| Crystal | Functional | Remark | Result |
|---|---|---|---|
| interface of β-Al0.25In0.5Ga1.25O3 with β-Al0.75In0.5Ga0.75O3 on β-Al0.5In0.5GaO3(001) | an ML model of a dielectric-dependent hybrid with spin–orbit coupling | this method failed a lab check | conduction-band edge of β-Al0.75In0.5Ga0.75O3 above that of β-Al0.25In0.5Ga1.25O3 0.23 eV |
| YGaO3/PbZrO3 on SrTiO3(001) | an ML model of a dielectric-dependent hybrid with spin–orbit coupling | this method failed a lab check | conduction-band edge of PbZrO3 above that of YGaO3 -1.74 eV |
| La0.5Bi0.5LuO3/KSbO3 on LaInO3(001) | an ML model of a dielectric-dependent hybrid with spin–orbit coupling | this method failed a lab check | conduction-band edge of KSbO3 above that of La0.5Bi0.5LuO3 -3.56 eV |
| interface of La0.5Y0.5Sc0.75Lu0.25O3 with SrHfO3 on LaScO3(001) | an ML model of a dielectric-dependent hybrid with spin–orbit coupling | this method failed a lab check | conduction-band edge of SrHfO3 above that of La0.5Y0.5Sc0.75Lu0.25O3 -0.54 eV |
| PbSnO3/Ba0.5Pb0.5HfO3 on LaScO3(001) | an ML model of a dielectric-dependent hybrid with spin–orbit coupling | this method failed a lab check | conduction-band edge of Ba0.5Pb0.5HfO3 above that of PbSnO3 1.10 eV |
| interface of Ba0.5Pb0.5TiO3 with PbTiO3 on AgNbO3(001) | an ML model of a dielectric-dependent hybrid with spin–orbit coupling | this method failed a lab check | conduction-band edge of PbTiO3 above that of Ba0.5Pb0.5TiO3 0.09 eV |
| interface of NaNbO3 with NaTaO3 on Ba0.5Pb0.5TiO3(001) | an ML model of a dielectric-dependent hybrid with spin–orbit coupling | this method failed a lab check | conduction-band edge of NaTaO3 above that of NaNbO3 0.68 eV |
| interface of PbZr0.25Ge0.75O3 with PbSnO3 on Sr0.5Pb0.5TiO3(001) | an ML model of a dielectric-dependent hybrid with spin–orbit coupling | this method failed a lab check | conduction-band edge of PbSnO3 above that of PbZr0.25Ge0.75O3 -0.18 eV |
| interface of BiAlO3 with KNbO3 on LaAlO3(001) | an ML model of a dielectric-dependent hybrid with spin–orbit coupling | this method failed a lab check | conduction-band edge of KNbO3 above that of BiAlO3 -0.73 eV |
| interface of PbTiO3 with SrZr0.75Hf0.25O3 on Ba0.5Sr0.5TiO3(001) | an ML model of a dielectric-dependent hybrid with spin–orbit coupling | this method failed a lab check | conduction-band edge of SrZr0.75Hf0.25O3 above that of PbTiO3 2.06 eV |
| interface of PbTiO3 with AgTaO3 on K0.5Ag0.5SbO3(001) | an ML model of a dielectric-dependent hybrid with spin–orbit coupling | this method failed a lab check | conduction-band edge of AgTaO3 above that of PbTiO3 0.34 eV |
| β-Al0.25Ga1.75O3/β-Ga2O3 on β-Al1.25In0.5Ga0.25O3(−201) | an ML model of a dielectric-dependent hybrid with spin–orbit coupling | this method failed a lab check | conduction-band edge of β-Ga2O3 above that of β-Al0.25Ga1.75O3 -0.16 eV |
| interface of PbZr0.25Ti0.75O3 with SrHf0.75Sn0.25O3 on SrHf0.75Sn0.25O3(001) | an ML model of a dielectric-dependent hybrid with spin–orbit coupling | this method failed a lab check | conduction-band edge of SrHf0.75Sn0.25O3 above that of PbZr0.25Ti0.75O3 2.76 eV |
| BiScO3/KTa0.25Sb0.75O3 on KTaO3(001) | an ML model of a dielectric-dependent hybrid with spin–orbit coupling | this method failed a lab check | conduction-band edge of KTa0.25Sb0.75O3 above that of BiScO3 -1.88 eV |
| interface of β-Al0.25In0.25Ga1.5O3 with β-Al0.75In0.5Ga0.75O3 on β-Al0.75In0.5Ga0.75O3(001) | an ML model of a dielectric-dependent hybrid with spin–orbit coupling | this method failed a lab check | conduction-band edge of β-Al0.75In0.5Ga0.75O3 above that of β-Al0.25In0.25Ga1.5O3 0.09 eV |
| La0.5Y0.5InO3/Ba0.5Sr0.5TiO3 on GdScO3(001) | an ML model of a dielectric-dependent hybrid with spin–orbit coupling | this method failed a lab check | conduction-band edge of Ba0.5Sr0.5TiO3 above that of La0.5Y0.5InO3 -1.47 eV |
| interface of PbSnO3 with Ca0.5Pb0.5HfO3 on BaZr0.75Sn0.25O3(001) | an ML model of a dielectric-dependent hybrid with spin–orbit coupling | this method failed a lab check | conduction-band edge of Ca0.5Pb0.5HfO3 above that of PbSnO3 1.94 eV |
| interface of SrGeO3 with Ba0.5Sr0.5TiO3 on KNbO3(001) | an ML model of a dielectric-dependent hybrid with spin–orbit coupling | this method failed a lab check | conduction-band edge of Ba0.5Sr0.5TiO3 above that of SrGeO3 1.24 eV |
| interface of β-Al0.75In0.5Ga0.75O3 with β-Al1.25In0.5Ga0.25O3 on β-In0.25Ga1.75O3(001) | an ML model of a dielectric-dependent hybrid with spin–orbit coupling | this method failed a lab check | conduction-band edge of β-Al1.25In0.5Ga0.25O3 above that of β-Al0.75In0.5Ga0.75O3 0.37 eV |
| interface of β-Al0.25In0.25Ga1.5O3 with β-Al0.5Ga1.5O3 on β-Al1.5In0.25Ga0.25O3(001) | an ML model of a dielectric-dependent hybrid with spin–orbit coupling | this method failed a lab check | conduction-band edge of β-Al0.5Ga1.5O3 above that of β-Al0.25In0.25Ga1.5O3 0.43 eV |
| interface of β-AlGaO3 with β-Al0.75In0.25GaO3 on β-AlGaO3(−201) | an ML model of a dielectric-dependent hybrid with spin–orbit coupling | this method failed a lab check | conduction-band edge of β-Al0.75In0.25GaO3 above that of β-AlGaO3 -0.39 eV |
| interface of β-Al0.5In0.25Ga1.25O3 with β-AlIn0.5Ga0.5O3 on β-Al0.25In0.25Ga1.5O3(−201) | an ML model of a dielectric-dependent hybrid with spin–orbit coupling | this method failed a lab check | conduction-band edge of β-AlIn0.5Ga0.5O3 above that of β-Al0.5In0.25Ga1.25O3 0.08 eV |
| interface of β-Al1.25Ga0.75O3 with β-Al0.5In0.25Ga1.25O3 on β-Ga2O3(010) | an ML model of a dielectric-dependent hybrid with spin–orbit coupling | this method failed a lab check | conduction-band edge of β-Al0.5In0.25Ga1.25O3 above that of β-Al1.25Ga0.75O3 -1.06 eV |
| interface of AgTa0.75Nb0.25O3 with Ca0.5Pb0.5Sn0.75Ge0.25O3 on YInO3(001) | an ML model of a dielectric-dependent hybrid with spin–orbit coupling | this method failed a lab check | conduction-band edge of Ca0.5Pb0.5Sn0.75Ge0.25O3 above that of AgTa0.75Nb0.25O3 0.21 eV |
| interface of β-Al0.25In0.5Ga1.25O3 with β-Al0.75Ga1.25O3 on β-Ga2O3(010) | an ML model of a dielectric-dependent hybrid with spin–orbit coupling | this method failed a lab check | conduction-band edge of β-Al0.75Ga1.25O3 above that of β-Al0.25In0.5Ga1.25O3 1.09 eV |
| interface of Ca0.5Pb0.5Zr0.5Sn0.5O3 with LaAl0.5Sc0.5O3 on YInO3(001) | an ML model of a dielectric-dependent hybrid with spin–orbit coupling | this method failed a lab check | conduction-band edge of LaAl0.5Sc0.5O3 above that of Ca0.5Pb0.5Zr0.5Sn0.5O3 0.95 eV |
| β-Al0.75In0.5Ga0.75O3/β-Al1.25Ga0.75O3 on β-Ga2O3(001) | an ML model of a dielectric-dependent hybrid with spin–orbit coupling | this method failed a lab check | conduction-band edge of β-Al1.25Ga0.75O3 above that of β-Al0.75In0.5Ga0.75O3 1.03 eV |
| CaSnO3/LaScO3 on NaTaO3(001) | an ML model of a dielectric-dependent hybrid with spin–orbit coupling | this method failed a lab check | conduction-band edge of LaScO3 above that of CaSnO3 1.93 eV |
| YScO3/LaAl0.5Ga0.5O3 on LaGaO3(001) | an ML model of a dielectric-dependent hybrid with spin–orbit coupling | this method failed a lab check | conduction-band edge of LaAl0.5Ga0.5O3 above that of YScO3 -1.11 eV |
| interface of LaScO3 with NaSbO3 on SrHf0.25Ti0.75O3(001) | an ML model of a dielectric-dependent hybrid with spin–orbit coupling | this method failed a lab check | conduction-band edge of NaSbO3 above that of LaScO3 -3.88 eV |
| interface of β-AlGaO3 with β-Al0.5In0.25Ga1.25O3 on β-In0.25Ga1.75O3(010) | an ML model of a dielectric-dependent hybrid with spin–orbit coupling | this method failed a lab check | conduction-band edge of β-Al0.5In0.25Ga1.25O3 above that of β-AlGaO3 -0.78 eV |
| interface of La0.5Bi0.5Al0.75In0.25O3 with SrHf0.5Sn0.5O3 on SrHf0.75Ti0.25O3(001) | an ML model of a dielectric-dependent hybrid with spin–orbit coupling | this method failed a lab check | conduction-band edge of SrHf0.5Sn0.5O3 above that of La0.5Bi0.5Al0.75In0.25O3 1.84 eV |